| Crystal | Functional | Remark | Schottky barrier Φn [eV] |
|---|---|---|---|
| Pt₃In/AlSb(001) Schottky contact | ML-r²SCAN with HSE06 band edges | this method failed a lab check | 1.01 |